Estimates, from a fitted model

Table. ML-estimated bandgap [eV].
RbEr2Ag3S5: 2.38
InCuOS: 1.45
MgSbO3: 3.57
Ni0.8Zn0.2O: 3.74
CeFe4N12: 1.27
Rb2P2H2O7: 7.06
AgCl0.2Br0.8: 2.57
Lu0.37Er0.63VO4: 3.65
Ni0.7Pr0.3Si3P3 (space group P21): 0.99
Nb4Cu2O11: 1.90
FeNaSe2: 0.82
Rb2ZnSe2: 3.39
Rb0.4K0.6HoSe2: 3.05
K0.53Na0.47Cl: 8.27
Y6Ir0.96Se0.04O12: 1.57
ZnIn2Te3.3Se0.7: 1.48
CsNb3(TeO6)2: 3.49
Ag1.99S0.01Te0.99: 0.06
Li2Mg2Se0.06S2.94O12: 7.77
Ca0.25SeSn0.75: 0.77
Ga0.71In0.29As0.58Sb0.42: 0.59
Cs2AgBi0.66Sb0.34Br6: 2.14
LuHO2: 5.73
Zn0.993Be0.007Te: 2.32